{"compound": "non-crystalline silicon phosphorus lanthanum oxide (Si0.59P0.28La0.13O2.075)", "method": "ML-r2SCAN+rVV10", "remark": "a learned potential made the glass", "density [g/cm³]": 2.85}